A fitted model's guesses for possibly hypothetical materials (not first-principles results):

ML-r2SCAN run on Nb2CO (P63/mmc), C–O antisite pair, charge: 0 finished: antisite pair formation energy (nearby sites) = 0.24 eV
ML-r2SCAN+rVV10 run on ZnAgBSe3 (I-4), Ag–B antisite pair, charge: 0 finished: antisite pair formation energy (nearby sites) = 2.01 eV
ML-r2SCAN run on PbInSr (P63mc), In–Pb antisite pair, charge: 0 finished: antisite pair formation energy (nearby sites) = 0.15 eV
ML-r2SCAN run on Y3LaGeS5 (P-31m), Y–La antisite pair, charge: 0 finished: antisite pair formation energy (nearby sites) = -0.08 eV